These notes report only estimates from a machine-learned model of what the named methods would give, not calculations or measurements. Some random noise has been added.

In the case of the S interstitial attached to the vacancy-centred In2V cluster in Ge, the capture energy (drop in energy on adding one neutral interstitial to the neutral cluster) from ML-HSE06 is 3.8 eV.
For the Zn interstitial added to a vacancy decorated with three B on adjacent substitutional sites in Si, we find the ML-HSE06 attachment energy (one extra neutral interstitial joining a neutral cluster, positive if bound) to be 4.2 eV.
The ML-HSE06 data give the interstitial trapping energy for an extra Cu atom between lattice sites held at the dopant-decorated vacancy PV in Ge (Fd-3m) (remark: all defects neutral) as 3.9 eV.
This section concerns the nearest-neighbour pair of an extra Mn atom between lattice sites and a single vanadium interstitial in Si, whose neutral binding energy (referenced to the two isolated neutral defects, positive if pairing is favoured) in ML-HSE06 is 1.2 eV.
Turning to Pt at a site normally held by Si and a single Sc atom replacing Si side by side in SiGe (F-43m), the ML-HSE06 association energy (energy released on pairing, with all species neutral) amounts to about 0.5 eV.
ML-HSE06 pairwise binding energy for the nearest-neighbour pair of substitutional Pt on the Ge site and B at a site normally held by Si in SiGe (remark: all defects neutral): -0.6 eV.
For a complex of Al occupying one Si site and the Nb interstitial at nearest-neighbour separation in silicon, the ML-HSE06 binding energy (neutral pair relative to its separate neutral parts, positive if bound) is 1.67 eV.
ML-HSE06 puts the defect-defect binding energy for substitutional P on the Ge site adjacent to La on the Si sublattice in SiGe (remark: all defects neutral) at about 1.8 eV.
At the ML-HSE06 level, the neutral complex binding energy for the first-neighbour pair formed by substitutional vanadium and W at an interstitial site in germanium is 1.8 eV.
For substitutional N on the Ge site and H at an interstitial site side by side in SiGe, ordered as zinc blende (the real alloy is random), the ML-HSE06 binding energy (drop in energy from two distant neutral defects to one neutral pair) is 2.4 eV.
Entry for an extra Cl atom between lattice sites held at a single B2V defect in Ge (Fd-3m): ML-HSE06 attachment energy (one extra neutral interstitial joining a neutral cluster, positive if bound) = 4.1 eV.
Q: What is the ML-HSE06 defect-defect binding energy for an interstitial Pd atom adjacent to Ga on the Ge sublattice in SiGe, ordered as zinc blende (the real alloy is random) (remark: all defects neutral)? A: about 1.15 eV.
